ML-r2SCAN, of the electrons alone, at long wavelengths predicts that samarium orthoantimonate (C2/c, #15) has a double refraction of 0.08.

ML-r2SCAN+rVV10 predicts that the CaSnF<sub>6</sub>(01-12)/DyCl<sub>3</sub>(021) interface has an interface dipole barrier of -0.5 eV.

ML-r²SCAN gives Ruddlesden–Popper Nd<sub>2</sub>Ti<sub>2</sub>O<sub>5</sub>S<sub>2</sub> (temp. 300 K) an anharmonic linewidth/frequency (heat-capacity-weighted, %) of 4.0.

ML-r2SCAN shifted to the HSE06 gap predicts that Na<sub>2</sub>CaHfGeO<sub>6</sub> (Cc, #9) has a η<sub>max</sub> of an ideal 0.5 μm thick solar cell (direct transitions only) of 0 %.